Estimates for ideal, clean interfaces

Calculations on Cmce CoGe2(110) on I-42d ZnGeAs2(110) with estimated r²SCAN+rVV10 (remark: this method failed a lab check: work of separation) yield a separation work of 1.66 J m⁻².

Calculations on P4/mbm Nb3Si2(110) on Fm-3m Al(110) with estimated r²SCAN+rVV10 yield a separation work of 3.57 J m⁻².

Calculations on a cubic GaN(100)/AlSb(100) junction with estimated r²SCAN+rVV10 yield a separation work of 3.48 J m⁻².

Calculations on a MgB2(0001)/Co2FeAl(111) junction with estimated r²SCAN+rVV10 yield a separation work of 4.55 J m⁻².

With estimated r²SCAN+rVV10, we obtain for a Ti2O(0001)/VRh3(111) junction a separation work of 5.6 J m⁻².

With estimated r²SCAN+rVV10, we obtain for a TiN(100)/AuI(001) junction (remark: this method failed a lab check: work of separation) a separation work of 0.5 J m⁻².

With estimated r²SCAN+rVV10, we obtain for PdSi(011) with a Pt3Sn(111) overlayer (remark: this method has passed no lab check, and failed one on pairs that react) an ideal work of separation (W_sep) of 2.97 J m⁻².

Calculations on a Cu(111)/TmIn3(111) junction with estimated r²SCAN+rVV10 yield a separation work of 2.45 J m⁻².

Calculations on Pm-3m AuZn(110) on P-31c Ti3O(0001) with estimated r²SCAN+rVV10 yield a separation work of 3.84 J m⁻².

Calculations on a SrGa4(112)/Cu2CdSnTe4(001) junction with estimated r²SCAN+rVV10 (remark: this method failed a lab check: work of separation) yield a separation work of 0.94 J m⁻².

Calculations on a Cr2AlC(0001)/AlAsO4(10-12) junction with estimated r²SCAN+rVV10 (remark: this method failed a lab check: work of separation) yield a separation work of 2.84 J m⁻².

Calculations on a Sb2Te(0001)/RbAgO(110) junction with estimated r²SCAN+rVV10 (remark: this method failed a lab check: work of separation) yield a separation work of 0.31 J m⁻².

With estimated r²SCAN+rVV10, we obtain for Fm-3m NaBr(110) on Pm-3m CsPbF3(110) a separation work of 0.37 J m⁻².

With estimated r²SCAN+rVV10, we obtain for R-3m Ti8C5(01-12) on Fm-3m LaS(100) a separation work of 1.57 J m⁻².

Calculations on a SrGeO3(11-1)/PrN(100) junction with estimated r²SCAN+rVV10 yield a separation work of 0.66 J m⁻².

Calculations on a hexagonal NbN(10-10)/NdCd(111) junction with estimated r²SCAN+rVV10 yield a separation work of 2.14 J m⁻².